Output of a DFT surrogate for known or invented materials (not simulated directly).

Q: What does ML-r2SCAN+rVV10 give for C15H18N2O2 [P1]?
A: The hole mass is 10 m_e.

Q: What does ML-r2SCAN give for Rb9Nb2AsO12 [Cm]?
A: The hole mass is 19 m_e.